Q: What does ML-r²SCAN give for the (01-12) surface of Al2Zn14Ga6Si3Ni9 (space group P-3m1)?
A: The surface energy is 1.2 J m⁻².

Task: estimate the ML-r²SCAN with HSE06 band edges result for a F atom occupying an O lattice site in monoclinic Dy2O3 (space group C2/m) (growth conditions giving the lowest defect formation energy) (remark: further charges may be stable).
Answer: defect formation energy E^f for a mid-gap Fermi level -1.5 eV

Q: What does ML-r²SCAN+rVV10 give for W51Te27S22 glass (remark: a learned potential made the glass)?
A: The mass density is 10.6 g/cc.

Q: What does ML-r²SCAN give for a-HfSiO4 with a Hf metal gate (remark: a learned potential made the glass; this method failed a lab check)?
A: The effective work function is 3.9 eV.

Task: estimate the ML-r²SCAN result for tetragonal Hf2MnIr4Rh3 (space group P-4m2).
Answer: estimated bandgap energy 0.0 eV

Task: estimate the ML-HSE result for orthorhombic La3Sm2Ta3Ti3O21 (space group Cmm2) (remark: 4f levels left out).
Answer: estimated bandgap energy 4.3 eV

Task: estimate the ML-r²SCAN+rVV10 with HSE06 band edges result for the C2/c Bi2Ti4O11 (100)/P3_121 GaPO4 (0001) heterointerface.
Answer: valence band offset E_v(Bi2Ti4O11) − E_v(GaPO4) 1.2 eV

Q: What does ML-r²SCAN give for orthorhombic Ni3Ga13 (space group Amm2)?
A: The elastic shear modulus is 36 GPa.

Task: estimate the ML-r²SCAN result for cubic HfIr6SnB (space group F-43m).
Answer: elastic shear modulus 145 GPa

Task: estimate the ML-r²SCAN+rVV10 result for a neutral La vacancy in La6Al2SiS14 (space group P3) (La-rich).
Answer: E_form 9.4 eV

Task: estimate the ML-r²SCAN+U result for rhombohedral Ac2NiCoO6 (space group R-3).
Answer: hole effective mass 0.6 m₀

Q: What does ML-r²SCAN give for a pair of Sb_Al and Al_Sb antisite defects in hexagonal GeRh6Al3Sb (space group P-6m2) (charge: 0)?
A: The close anti-site pair energy is 0.6 eV.

Task: estimate the ML-r²SCAN+rVV10 on a learned potential's paths result for migration of the Li interstitial in monoclinic LiUNbO6 (space group P2_1/c) (ion charge: 2, path: the easiest).
Answer: migration energy barrier 0.5 eV

Task: estimate the ML-r²SCAN+rVV10 result for Cmcm InVO4 (010) covered by P-6m2 WN (0001) (remark: this method failed a lab check).
Answer: interfacial work of separation 3.0 J m⁻²

Q: What does ML-r²SCAN give for Na2O2 (space group Pnma)?
A: The ε_inf is 2.5.

Q: What does ML-HSE give for hexagonal BaZn3ScGaO7 (space group P6_3mc)?
A: The ε_inf is 3.6.

Q: What does an ML model of the study of adsorption in HSE06+D4 (starting from r²SCAN's structures) give for orthorhombic SrGa2Al2O7(110) surface (space group Cmcm)?
A: The adsorption energy ΔE_H calculated with HSE06+D4 is 0.3 eV.

Q: What does ML-r²SCAN, without spin-orbit coupling, over all directions give for tetragonal Mg2HgBeS4 (space group I-42m)?
A: The electron band mass is 0.3 m₀.

Task: estimate the ML-r²SCAN result for amorphous Na72Zn24Ga4 oxide (remark: a learned potential made the glass).
Answer: ε_s 10

Q: What does ML-PBE0 give for hexagonal CdBrF3 (space group P-6m2)?
A: The static relative permittivity is 8.

Task: estimate the ML-r²SCAN+U+rVV10 result for CsCrBr3 (space group C2/c).
Answer: electron band mass 5 m₀

Task: estimate the ML-r²SCAN+U result for trigonal AcCoTcO6 (space group P312).
Answer: elastic shear modulus 45 GPa

Task: estimate the ML-HSE result for tetragonal BiAlP7O18 (space group P-42_1m).
Answer: estimated bandgap energy 0.6 eV

Q: What does ML-r²SCAN give for tetragonal TiRh5Ga4 (space group P4/mmm)?
A: The estimated bandgap energy is 0.0 eV.

Task: estimate the ML-r²SCAN result for Cd2La2O5 (space group P-1).
Answer: κ_L (avg., isotopically pure, 300 K, r2SCAN-BTE) 2.5 W/(m K)

Q: What does ML-r²SCAN give for hexagonal Be2AlO2N (space group P6_3mc) (at a temperature of 300 K)?
A: The isotopically pure lattice thermal conductivity is 96 W/(m K).

Task: estimate the ML-r²SCAN+U result for monoclinic CaPuO2Br (space group Pm).
Answer: estimated bandgap energy 1.3 eV

Q: What does ML-r²SCAN+rVV10 give for Cmcm La3TaO7 (110) covered by Pmmn RuB2 (110) (remark: this method failed a lab check)?
A: The interfacial work of separation is 1.4 J m⁻².

Q: What does ML-r²SCAN+rVV10 give for orthorhombic ordered ZnSn0.5Si0.5P2(100) surface (space group Pmn2_1)?
A: The ionization potential (IP) is 5.5 eV.

Q: What does ML-HSE give for AlB3C3 (space group R-3c)?
A: The estimated bandgap energy is 1.6 eV.

Task: estimate the ML-r²SCAN result for monoclinic La3Rh2Zn (space group Cm).
Answer: Drude plasma energy ħΩ_p 2.8 eV

Task: estimate the ML-r²SCAN+rVV10 result for R-3 CaSnF6(01-12) on Ibam SiS2(100) (remark: this method failed a lab check).
Answer: interfacial work of separation 0.2 J m⁻²